Rough figures, taken from calculations and perturbed at random.

Approximate r2SCAN three-dimensional migration energy for Naᵢ migration in 3C-SiC (charge state +1): 1.68 eV.
The approximate HSE06 number for the three-dimensional migration energy of Pd migration by the interstitial mechanism in SrTiO3 (I4/mcm, tetragonal, charge +2) is about 2.97 eV.
Approximate HSE06 three-dimensional migration energy for Be migration by the interstitial mechanism in TiO2 (I41/amd, anatase, charge +2): about 1.31 eV.
With exchange and correlation described by approximate HSE06, the energy barrier for migration along [0 0 1] for Brᵢ migration in zircon-type HfSiO₄ (charge state -1) (remark: In r2SCAN a form with the displaced host atom further from the guest, or the host further rearranged, lies up to 1.1 eV below the lowest compact form) is 0.17 eV.
The three-dimensional migration energy for Caᵢ migration in zincblende AlAs (charge state +2), according to approximate HSE06, is 1.90 eV.
Within the approximate HSE06 approximation, the energy barrier for migration along [0 1 0] for P migration by the interstitial mechanism in Al2O3 (C2/m, θ-phase, charge -1) (remark: The lowest form's or the saddle's largest moves, in the smaller cell and then in HSE06, add up to over 0.8 Å, so HSE06's value is less sure) takes the value about 0.78 eV.
With approximate HSE06, the three-dimensional migration energy for Br migration by the interstitial mechanism in BAs (F-43m, zinc-blende, charge +1) is 1.56 eV.
Result for Bᵢ migration in hexagonal La₂O₃ (charge state -1, unpaired electrons: 2) (remark: If the spin changes on the way, to 0 unpaired electrons, the barrier in r2SCAN could be as low as 1.32 eV; If the spin changes on the way, to 0 unpaired electrons, the barrier in HSE06 could be as low as 1.39 eV), approximate HSE06 level, barrier to migration along the (0 0 1) plane: about 2.3 eV.
